Neither calculated nor measured, every value below is a machine-learned model's estimate of what the named method would find. Some random noise has been added.

The ML-estimated HSE number for the pair binding energy (energy released on pairing) for neutral defects of Mg on Ge's site next to interstitial S in zinc-blende SiGe (F-43m, an ordered alloy) is about 1.8 eV.
ML-estimated HSE pair binding energy (neutral pair from neutral constituents, energy released on pairing) for a defect pair of an interstitial Li atom and an interstitial Zn atom in zinc-blende SiGe (compositionally ordered alloy): about 1.0 eV.
In the case of diamond-cubic germanium containing a single sodium interstitial attached to a dopant-vacancy complex of composition N2V, the attachment energy (one extra neutral interstitial joining a neutral cluster, positive if bound) from ML-estimated HSE is 3.1 eV.
Using ML-estimated HSE, we find that the interstitial trapping energy for a single Al4V defect in Ge (germanium) with an extra tungsten atom between lattice sites attached (remark: all defects neutral) is 2.9 eV.
The ML-estimated HSE prediction for the binding energy (neutral defects, positive means attraction) of Bi on Ge's site next to interstitial F in zinc-blende SiGe (F-43m, an ordered alloy) is about 1.3 eV.
Here the attachment energy (one extra neutral interstitial joining a neutral cluster, positive if bound) for one copper atom in an interstitial position trapped by a complex of one vacancy and one As on adjoining lattice sites in Si is given by ML-estimated HSE as 3.96 eV.
In this work, the E<sub>bind</sub> (energy cost of separating the pair) for neutral pair from neutral constituents for the complex formed by Be at the Si position and Ru at the Ge position (Be<sub>Si</sub>–Ru<sub>Ge</sub>) in zinc-blende SiGe (F-43m, No. 216, alloy in an ordered configuration) at the ML-estimated HSE level is 0.6 eV.
According to ML-estimated HSE, the binding energy Eb for neutral pair from neutral constituents (positive if bound) for the Ga(Si)-Re(Si) complex in silicon-I equals -0.2 eV.
Evaluating the binding energy of the added interstitial for an extra zirconium atom between lattice sites held at the vacancy-dopant cluster Se3V in Si (remark: all defects neutral) with ML-estimated HSE gives 1.78 eV.
ML-estimated HSE predicts the binding energy (positive if they attract) (between neutral defects) for the Cr_Si–Cr_Si complex in zinc-blende Si0.5Ge0.5 (ordered alloy) to be 0.4 eV.
The table lists the ML-estimated HSE binding energy Eb (positive = bound) for neutral defects for O_i-Li_Si in zinc-blende SiGe (alloy in an ordered configuration) as about 1.1 eV.
